1. HgSeTeZn (P$\bar{1}$, #2), mercury vacancy defect: ML-DFT-HSE06 (remark: further charges may be stable) (1-/0) acceptor level above the valence band 0.19 eV
2. rhombohedral Ba$_{2}$NF(0001)/zircon-type TaBO$_{4}$(110) junction: ML-r2SCAN+rVV10 (remark: this method failed a lab check) work of separation 0.96 J/m^2
3. BaF$_{2}$O$_{7}$Si$_{2}$Y$_{2}$ (P$\bar{1}$, #2), oxygen vacancy defect: ML-r2SCAN with HSE06 band edges (remark: further charges may be stable) (1-/0) acceptor level above the valence band 6.33 eV
4. Cmcm TlI(001) on R-3m SmSI(0001): ML-r2SCAN+rVV10 (remark: this method failed a lab check) work of separation 0.20 J/m^2
5. Co$_{3}$Cu (Pm$\bar{3}$m, #221): ML-DFT-r2SCAN free-carrier plasma frequency 6.98 eV
6. GaMn$_{2}$Si$_{3}$ (Imm2, #44): ML-DFT-r2SCAN free-carrier plasma frequency 2.42 eV
7. Al$_{6}$Ce$_{2}$IrLi$_{2}$ (P$\bar{3}$1m, #162): ML-DFT-PBEsol compression modulus 74 GPa
8. InNi$_{6}$Pd$_{8}$ (Fmmm, #69): ML-DFT-r2SCAN predicted band gap E$_{g}$ 0.00 eV
9. Hf$_{3}$Ni$_{4}$O$_{12}$Sn (011) surface (Pm, #6): ML-DFT-r2SCAN specific surface energy 1.44 J/m^2
10. Ca$_{3}$IrN$_{3}$ (Cmcm, #63): ML-DFT-r2SCAN predicted band gap E$_{g}$ 0.00 eV
11. Al$_{4}$CuLa (Cmmm, #65): ML-DFT-r2SCAN free-carrier plasma frequency 4.11 eV
12. AlN(10$\bar{1}$0)/Ba(110) interface: ML-r2SCAN+rVV10 with HSE06 band edges E$_{c}$ − E$_{F}$ at the interface 2.42 eV
13. Fe$_{3}$(SeO$_{4}$)$_{4}$·2H$_{2}$O (P2$_{1}$/c, #14): ML-r2SCAN+U ΔH$_{f}$ -1.11 eV atom⁻¹
14. Br$_{8}$CdCs$_{3}$Rb$_{3}$ (R$\bar{3}$m, #166): ML-r2SCAN+rVV10 effective mass of electrons 0.53 m_0
15. P4/nmm LiOH(001) on P4mm BaTiO3(110): ML-r2SCAN+rVV10 with HSE06 band edges band offset VBM(film) − VBM(substrate) -0.25 eV
16. Bi$_{3}$Fe$_{3}$Ge$_{2}$Pd$_{30}$Zn$_{2}$ (111) surface (Fm$\bar{3}$m, #225): ML-DFT-r2SCAN work function φ 4.61 eV
17. interface of SiGe (Ge content 75%) with SiGe (Ge content 40.625%), coherently strained to (001)-oriented GaAs: ML-HSE06 + spin-orbit coupling (remark: this method failed a lab check) band offset CBM(second layer) − CBM(first layer) -0.33 eV
18. In0.125Al0.0625Ga0.8125As/Ge on Ge(110): ML-HSE06 + spin-orbit coupling (remark: this method failed a lab check) band offset VBM(first layer) − VBM(second layer) -0.54 eV
19. O$_{3}$PuSc (Pnma, #62): ML-DFT-r2SCAN effective mass of electrons 9.0 m_0
20. hexagonal MoS$_{2}$(0001)/cubic InAs(110) heterointerface: ML-r2SCAN+rVV10 with HSE06 band edges band offset VBM(film) − VBM(substrate) -0.49 eV
21. amorphous SiO$_{2}$–HfO$_{2}$ dielectric stack incorporating a layer of Eu–Ge–O with cation fractions of 50% Eu and 50% Ge: ML-DFT-r2SCAN (remark: a learned potential made the glass; this method failed a lab check; the HfO2 is largely crystalline) threshold voltage shift ΔV$_{th}$ -0.279 V
22. KHf2Al2ZnO6 (R3m): ML-DFT-r2SCAN ΔH$_{f}$ -2.73 eV atom⁻¹
23. B$_{2}$O$_{3}$(01$\bar{1}$1)/AgMg(110) interface: ML-r2SCAN+rVV10 (remark: this method failed a lab check) work of separation 0.34 J/m^2
24. interface of InGaAs (In content 37.5%) with AlAsP (P content 31.25%), coherently strained to (001)-oriented GaAs: ML-HSE06 + spin-orbit coupling (remark: this method failed a lab check) band offset VBM(first layer) − VBM(second layer) 0.83 eV
25. NiAg14Sn (P1): ML-DFT-r2SCAN free-carrier plasma frequency 5.60 eV
26. interface of La$_{0.5}$Y$_{0.5}$ScO$_{3}$ with CaZrO$_{3}$, coherently strained to (001)-oriented SrSn$_{0.5}$Ti$_{0.5}$O$_{3}$: an ML model of a dielectric-dependent hybrid + spin-orbit coupling (remark: this method failed a lab check) band offset CBM(second layer) − CBM(first layer) -0.70 eV
27. a-Ta$_{27.95}$Y$_{0.86}$O$_{71.18}$: ML-r2SCAN+rVV10 (remark: a learned potential made the glass) Young modulus 92 GPa
28. Cu3Au(111) on Pt2Si(112) (ThH2 structure): ML-r2SCAN+rVV10 (remark: this method failed a lab check) work of separation 2.92 J/m^2
29. titanium arsenide (TiAs) (I4$_{1}$md, #109), (107) surface plane: ML-DFT-r2SCAN specific surface energy 1.38 J/m^2
30. CoPY$_{2}$ (P$\bar{3}$m1, #164), neutral phosphorus vacancy defect, P-rich: ML-DFT-r2SCAN formation energy 4.13 eV
31. Ba$_{2}$Cr$_{2}$F$_{10}$·H$_{2}$O (Cmce, #64): ML-r2SCAN+U effective mass of electrons 9.6 m_0
32. F$_{16}$KTl$_{7}$ (Cc, #9): ML-DFT-HSE06 predicted band gap E$_{g}$ 3.37 eV